ML estimates for materials that may not exist (not first-principles results):

ML-DFT-r2SCAN run on ScIr on 6H-SiC(0001) finished: interface energy = 1.69 J/m²
ML-DFT-r2SCAN run on film of Ag3Sn on Ge(111) finished: interface energy = 0.56 J/m²
ML-DFT-r2SCAN run on film of CoSn2 on 3C-SiC(110) finished: interface energy = 2.05 J/m²
ML-DFT-r2SCAN run on film of Lu on ZnO(10-10) finished: interface energy = -7.10 J/m²
ML-DFT-r2SCAN run on ZrGa2 on AlGaN2(10-10) finished: interface energy = 1.23 J/m²
ML-DFT-r2SCAN run on RhTe2 on diamond(001) finished: interface energy = 4.33 J/m²
ML-DFT-r2SCAN run on film of NbGa3 on ZnS(001) finished: interface energy = 1.00 J/m²
ML-DFT-r2SCAN run on Mo2N on ZnSe(001) finished: interface energy = 1.18 J/m²
ML-DFT-r2SCAN run on film of Ta5Si3 on InGaAs2(110) finished: interface energy = 1.39 J/m²
ML-DFT-r2SCAN run on film of La2Ni3 on SiGe(100) finished: interface energy = -1.37 J/m²
ML-DFT-r2SCAN run on RuGa on 4H-SiC(0001) finished: interface energy = 1.53 J/m²
ML-DFT-r2SCAN run on film of V3Pd on InAs(100) finished: interface energy = 0.53 J/m²
ML-DFT-r2SCAN run on film of LaSi2 on AlN(10-10) finished: interface energy = 1.48 J/m²
ML-DFT-r2SCAN run on film of Bi on GaN(000-1) finished: interface energy = 1.47 J/m²
ML-DFT-r2SCAN run on film of HfGe on AlGaSb2(001) finished: interface energy = 0.94 J/m²
ML-DFT-r2SCAN run on film of Os on AlGaN2(10-10) finished: interface energy = 3.47 J/m²
ML-DFT-r2SCAN run on film of Au3In on ZnO(000-1) finished: interface energy = 0.57 J/m²
ML-DFT-r2SCAN run on film of ZrGe on AlGaN2(10-10) finished: interface energy = 1.00 J/m²
ML-DFT-r2SCAN run on film of Ta2AlC on CdTe(001) finished: interface energy = 0.71 J/m²
ML-DFT-r2SCAN run on film of NiAs2 on InAs(110) finished: interface energy = 0.96 J/m²
ML-DFT-r2SCAN run on PtZn on 6H-SiC(0001) finished: interface energy = 1.22 J/m²
ML-DFT-r2SCAN run on film of V3Pt on GaN(0001) finished: interface energy = 1.19 J/m²
ML-DFT-r2SCAN run on film of YPd3 on AlGaN2(10-10) finished: interface energy = 1.10 J/m²
ML-DFT-r2SCAN run on film of Ca2In on InGaAs2(001) finished: interface energy = -1.26 J/m²